Rough figures, taken from calculations and perturbed at random

crystal & symmetry & system & theory & remark & result \\
\hline
orthorhombic Si2N2O & Cmc21 & Ge_i diffusion, orthorhombic, +2 charge state & approximate DFT (r2SCAN) & - & migration barrier (along [0 0 1]) 1.3 eV \\
Ga2O3 & C2/m & Cl migration by the vacancy mechanism, β-phase, on O's site, paired with a vacancy of O, charge +3 & approximate DFT (r2SCAN) & The guest and the vacancy have formal charges of one sign, so they may repel, and be kept together only by the definition & migration barrier (along [0 1 0]) 1.93 eV \\